According to ML-DFT (r2SCAN), KS2Sc (P31m) (remark: without LO-TO splitting) has a highest Γ-point phonon frequency of 332 1/cm. At the ML-r2SCAN+rVV10 level, P63/mmc V2GaC(0001)/Fm-3m TiC(100) (remark: this method failed a lab check) shows a separation work of 4.42 J/m². At the ML model of the study of a defect (r2SCAN+rVV10, against HSE06's band edges) level, a Sb atom occupying a Sn lattice site (Sb_Sn) in AsMgPSn (I212121) (remark: further charges may be stable) shows an E_form (mid-gap Fermi level, growth conditions favoring the defect) of 1.01 eV. According to ML-DFT (r2SCAN), an amorphous SiO2/HfO2 stack with an oxide layer whose cations are 50% cerium and 50% phosphorus (remark: a learned potential made the glass; this method failed a lab check; the HfO2 is largely crystalline) has a shift in threshold voltage of -0.584 V.